- La2TiNi3RuAu5 (space group No. 166): ML-DFT (r2SCAN) interband ε2 (3 eV) 14.1
- Mo4Ir2N (space group No. 227): ML-DFT (r2SCAN) interband ε2 (3 eV) 27.3
- KNi12Be8HgSb4 (space group No. 123): ML-DFT (r2SCAN) interband ε2 (3 eV) 8.7
- Cu2InBi2 (space group No. 11): ML-r²SCAN+rVV10 interband ε2 (3 eV) 11.6
- Hf2Ni3Ag (space group No. 99): ML-DFT (r2SCAN) interband ε2 (3 eV) 19.5
- TiIr2Zn (space group P4/mmm): ML-DFT (r2SCAN) interband ε2 (3 eV) 26.8
- Sr2ZnSnN (space group No. 11): ML-r²SCAN+rVV10 interband ε2 (3 eV) 7.8
- Y2Rh4IrB4 (space group Fmmm): ML-DFT (r2SCAN) interband ε2 (3 eV) 12.0
- Ti2ReB3 (space group No. 62): ML-DFT (r2SCAN) interband ε2 (3 eV) 17.3
- AlGe8Sb (space group No. 160): ML-r²SCAN+rVV10 interband ε2 (3 eV) 18.4
- Pt2AgRu3 (space group P4/mmm): ML-DFT (r2SCAN) interband ε2 (3 eV) 16.7
- V2RhPt (space group P4/mmm): ML-DFT (r2SCAN) interband ε2 (3 eV) 22.8
- NbMnCo2 (space group Fm-3m): ML-DFT (r2SCAN) interband ε2 (3 eV) 28.8
- RhC2 (space group I4/mcm): ML-DFT (r2SCAN) interband ε2 (3 eV) 10.5
- Y3Sc9Ni4 (space group No. 7): ML-DFT (r2SCAN) interband ε2 (3 eV) 12.0
- La2Rh3IrGe4 (space group No. 115): ML-DFT (r2SCAN) interband ε2 (3 eV) 11.4